Q: What does ML-r2SCAN meta-GGA give for GaO0.83N0.45 glass (remark: a learned potential made the glass)?
A: The formation energy per atom is -1.66 eV/atom.